Surrogate-model predictions

ML-estimated r2SCAN run on β-Ga2O3, Ga-site Re with an adjacent Ga vacancy in the +1 charge state finished: migration enthalpy = 3.12 eV
estimated r2SCAN run on YF3 [Pnma], migration of interstitial boron, orthorhombic, charge -1 finished: migration enthalpy = 1.03 eV
surrogate r2SCAN run on ZnTe, Mg in interstitial configuration in the +2 charge state, zinc-blende finished: migration enthalpy = 0.74 eV
surrogate r2SCAN run on ZrO2, interstitial Co in the 0 charge state, monoclinic finished: energy barrier for diffusion (excluding formation) = 2.05 eV